KAuUSe3 (Cmcm)
functional: ML-r2SCAN
static εr: 14.9

interface of GaP0.125Sb0.875 with Al0.25Ga0.75Sb on a (110) InAs substrate
functional: ML-HSE06+SOC
remark: this method failed a lab check
conduction band offset Ec(second layer) − Ec(first layer): 0.37 eV

Pb2BiI8 (C2/m)
functional: ML-HSE06
estimated band gap: 1.64 eV

AgTi2Se4 (C2/m)
functional: ML-HSE06
estimated band gap: 0.00 eV

trigonal CaMg2As2(0001)/rhombohedral SrCN2(01-12) interface
functional: ML-r2SCAN+rVV10
remark: this method failed a lab check
interfacial work of separation: 0.76 J/m2

(100) SrSc4Si5O17 surface (P21/m)
functional: ML-r2SCAN
E_vac − E_VBM: 6.97 eV

Cs6Sr3Sc2Ga9H45 (P21/m)
functional: ML-r2SCAN
conduction-band effective mass: 3.1 m_0

Fr2LiIr(CN)6 (Fm-3m), neutral N vacancy, N-rich
functional: ML-r2SCAN
E_f: 3.15 eV

glassy Si0.72Mg0.28OxNy (N/(N+O) = 0.14)
functional: ML-r2SCAN
remark: a learned potential made the glass
estimated E_gap (incl. tail states): 3.73 eV

rhombohedral NaYS2(0001)/orthorhombic Ag2SiO3(011) stack
functional: ML-r2SCAN+rVV10 with HSE06 band edges
valence band offset Ev(film) − Ev(substrate): -0.13 eV

NaYbSiO4 (Pnma)
functional: ML-r2SCAN+rVV10
modulus of elasticity in shear: 56 GPa

bismuth-II, dilute limit of Ga doping
functional: ML-r2SCAN+rVV10
heat of solution ΔH_sol from the pure element: 0.42 eV